Properties predicted by machine learning for known or invented materials:

[ML-r2SCAN + spin-orbit coupling] Na8H2Br3Cl3 [P1]: valence spin splitting coefficient α = 0.0759 eV Å
[ML-r2SCAN + spin-orbit coupling] H4C7SeSBr [P21/c]: valence spin splitting coefficient α = 0.0000 eV Å
[ML-r2SCAN + spin-orbit coupling] ordered K0.5Na0.5LaBr4 [Pm]: valence spin splitting coefficient α = 0.0831 eV Å
[ML-r2SCAN + spin-orbit coupling] LaPS4 [P-1]: valence spin splitting coefficient α = 0.0000 eV Å
[ML-r2SCAN + spin-orbit coupling] MgHfN2 [R-3m]: valence spin splitting coefficient α = 0.0000 eV Å
[ML-r2SCAN + spin-orbit coupling] Rb2PbSn2O4 [C2/m]: valence spin splitting coefficient α = 0.0000 eV Å
[ML-r2SCAN + spin-orbit coupling] TlTbF4 [P3m1]: valence spin splitting coefficient α = 0.0922 eV Å
[ML-r2SCAN + spin-orbit coupling] HgGa2Se3S [P1]: valence spin splitting coefficient α = 0.1838 eV Å
[ML-r2SCAN + spin-orbit coupling] SnIrF5 [C2/c]: valence spin splitting coefficient α = 0.0000 eV Å
[ML-r2SCAN + spin-orbit coupling] Mo10H9Cl4P3Hf [P-1]: valence spin splitting coefficient α = 0.0000 eV Å
[ML-r2SCAN + spin-orbit coupling] AgC3N2H6P [P-1]: valence spin splitting coefficient α = 0.0000 eV Å
[ML-r2SCAN + spin-orbit coupling] Ba3BiN2 [Pmc21]: valence spin splitting coefficient α = 0.2016 eV Å
[ML-r2SCAN + spin-orbit coupling] Cs3Rb3CdCl8 [R-3m]: valence spin splitting coefficient α = 0.0000 eV Å
[ML-r2SCAN + spin-orbit coupling] Ag3La3SiS8 [P42/mbc]: valence spin splitting coefficient α = 0.0000 eV Å
[ML-r2SCAN + spin-orbit coupling] Pb5(AsO4)3Cl [P63/m]: valence spin splitting coefficient α = 0.0000 eV Å
[ML-r2SCAN + spin-orbit coupling] Mg3Te2S [Cc]: valence spin splitting coefficient α = 0.1091 eV Å
[ML-r2SCAN + spin-orbit coupling] CaLa2TiN4 [Cmcm]: valence spin splitting coefficient α = 0.0000 eV Å
[ML-r2SCAN + spin-orbit coupling] Na10Sr4DyBiS12 [P1]: valence spin splitting coefficient α = 0.0634 eV Å
[ML-r2SCAN + spin-orbit coupling] Sc2In2Ge2S3O4 [P1]: valence spin splitting coefficient α = 0.1041 eV Å
[ML-r2SCAN + spin-orbit coupling] Ba3NiBi2Te2O13 [P2/c]: valence spin splitting coefficient α = 0.0000 eV Å
[ML-r2SCAN + spin-orbit coupling] NaAc4AuO8 [Cmmm]: valence spin splitting coefficient α = 0.0000 eV Å
[ML-r2SCAN + spin-orbit coupling] LaYIn2Se4 [P2/m]: valence spin splitting coefficient α = 0.0000 eV Å
[ML-r2SCAN + spin-orbit coupling] Cs5PaSe5 [C2/m]: valence spin splitting coefficient α = 0.0000 eV Å
[ML-r2SCAN + spin-orbit coupling] C12H10Cl2P2O4Pd [P-1]: valence spin splitting coefficient α = 0.0000 eV Å
[ML-r2SCAN + spin-orbit coupling] BaAgBiTe3 [P21/m]: valence spin splitting coefficient α = 0.0000 eV Å
[ML-r2SCAN + spin-orbit coupling] ScMoO4Cl [P21/c]: valence spin splitting coefficient α = 0.0000 eV Å
[ML-r2SCAN + spin-orbit coupling] MnIn2AlS6 [Pmna]: valence spin splitting coefficient α = 0.0000 eV Å
[ML-r2SCAN + spin-orbit coupling] Bi4NbO8Br [Pbcn]: valence spin splitting coefficient α = 0.0000 eV Å
[ML-r2SCAN + spin-orbit coupling] Li6Ca4Te6H20Ir4O35 [P-1]: valence spin splitting coefficient α = 0.0000 eV Å
[ML-r2SCAN + spin-orbit coupling] Na2AuF5 [I4mm]: valence spin splitting coefficient α = 0.1102 eV Å
[ML-r2SCAN + spin-orbit coupling] AgIn5Se8 [C2]: valence spin splitting coefficient α = 0.1001 eV Å
[ML-r2SCAN + spin-orbit coupling] GeS2 [Ibam]: valence spin splitting coefficient α = 0.0000 eV Å